{"formula": "orthorhombic Ba4Zn3Al", "sg": "No. 25", "xc": "ML-DFT (r2SCAN)", "ρλ product along the least favorable axis [×10⁻¹⁶ Ω m²]": 84}
{"formula": "cubic ScRuCuAl", "sg": "No. 216", "xc": "ML-DFT (r2SCAN)", "rms electron group velocity at EF [×10⁵ m/s]": 5.6}